Estimated by a model fitted to DFT

When Li (110) deposited on ScAl3 (110) is calculated with ML-predicted r2SCAN+rVV10, the work of separation W_sep is 1.66 J m⁻².
We ran ML-predicted r2SCAN+rVV10 on AlP (111)A deposited on SbI3 (0001) and found that its work of separation W_sep is 0.61 J m⁻².